formula  space group  system  theory  remark  result
Li (110)/Mo-terminated MoB2 (0001) (rhombohedral MoB2 structure) interface  -  -  ML-r²SCAN+rVV10  this method failed a lab check  work of separation 2.33 J/m²
monolayer α-In2Se3 (tetrahedral In down) on Al(110)  -  -  ML-r²SCAN+rVV10 with HSE06 band edges  this method failed a lab check  electron barrier 0.15 eV
In0.1875Al0.125Ga0.6875As–CdMgS (Cd content 25%) heterointerface grown on Ge(110)  -  -  ML-HSE06 with spin–orbit coupling  this method failed a lab check  hole barrier from the first layer into the second 2.29 eV
Co2Mn3O8(0 0 1) slab  No. 62  from the bulk band edges  ML-r²SCAN  -  ionization potential 6.15 eV
In0.5Al0.3125Ga0.1875As–HgCdSe (Hg content 18.75%) heterointerface grown on InP(001)  -  -  ML-HSE06 with spin–orbit coupling  this method failed a lab check  electron barrier from the first layer into the second -0.57 eV
Li6Pt2(Pt2)  C2  -  ML-r²SCAN  -  formation energy -0.54 eV per atom
orthorhombic Ca2Si (100) on orthorhombic Ag2GeS3 (110)  -  -  ML-r²SCAN+rVV10 with HSE06 band edges  -  valence offset (film less substrate) 1.05 eV
AlAsSb (Sb content 75%)–Zn0.5625Cd0.3125Mg0.125S0.625Se0.375 heterointerface grown on InP(001)  -  -  ML-HSE06 with spin–orbit coupling  this method failed a lab check  hole barrier from the first layer into the second 1.52 eV
BaGaAlHfO6(1 1 0) slab  No. 216  -  ML-r²SCAN  -  surface energy 1.19 J/m²
Fd-3m LiZn(100) on I41/amd ZrSiO4(110)  -  -  ML-r²SCAN+rVV10 with HSE06 band edges  this method failed a lab check  electron barrier 1.18 eV
CdGaSbSe  No. 160  lithium replacing cadmium  ML-DD-RSH-CAM  further charges may be stable  transition level above valence band (0/-1) 0.00 eV
Hf3PbN  No. 63  neutral nitrogen-site vacancy, N-rich conditions  ML-r²SCAN  -  formation energy 4.09 eV